Estimated by a model fitted to DFT

[ML-r²SCAN+rVV10] RuSb₂ (010) [Pnnm] with a CaCl₂ (100) [Pnnm] overlayer: work of separation W_sep = 0.23 J/m^2
[ML-r²SCAN+rVV10] Fm-3m Pb(100) on I-42d AgGaSe2(101) (remark: this method failed a lab check: work of separation): work of separation W_sep = 0.6 J/m^2
[ML-r²SCAN+rVV10] P63/mmc La(0001) on R-3c CaCO3(0001) (remark: this method failed a lab check: work of separation): work of separation W_sep = 0.83 J/m^2
[ML-r²SCAN+rVV10] Fm-3m Cu(100) on P-421m BaSe3(001) (remark: this method failed a lab check: work of separation): work of separation W_sep = 2.06 J/m^2
[ML-r²SCAN+rVV10] BaHBr (001) [P4/nmm] with a Bi₂Ir₂O₇ (100) [Fd3̄m] overlayer (remark: this method failed a lab check: work of separation): work of separation W_sep = 0.34 J/m^2
[ML-r²SCAN+rVV10] Ba(110) on TiC(001) (rock salt structure) (remark: this method has passed no lab check, and failed one on pairs that react): work of separation W_sep = 1.38 J/m^2
[ML-r²SCAN+rVV10] Fm-3m CaO(100) on I4/mmm Sr3Ti2O7(001): work of separation W_sep = 0.63 J/m^2
[ML-r²SCAN+rVV10] CuZn (110) bonded to C54-type TiSi₂ (111) (remark: this method has passed no lab check, and failed one on pairs that react): work of separation W_sep = 2.32 J/m^2
[ML-r²SCAN+rVV10] RbErO₂ (101̄4) [R3̄m] with a TeO₂ (110) [P4₁2₁2] overlayer: work of separation W_sep = 1.22 J/m^2
[ML-r²SCAN+rVV10] Fm-3m Co(100) on R32 Ni3Se2(11-20): work of separation W_sep = 3.24 J/m^2
[ML-r²SCAN+rVV10] P-3m1 MgO2H2(0001) on R-3 La4Ti3O12(0001): work of separation W_sep = 1.21 J/m^2
[ML-r²SCAN+rVV10] Cmcm Fe3Al2Si4(021) on Cmcm ZrGe2(010): work of separation W_sep = 3.13 J/m^2